ML estimates for materials that may not exist:

ML-r2SCAN meta-GGA run on crystalline Zr3WN4 on amorphous HfO2 (remark: a learned potential made the glass) finished: unrelaxed W_ad = 1.8 J/m^2